Estimates for ideal, clean interfaces

Q: What does ML-predicted r2SCAN+rVV10 give for I4/mmm Pa(110) deposited on P4/nmm InBi(102)?
A: The work of separation is 1.78 J/m².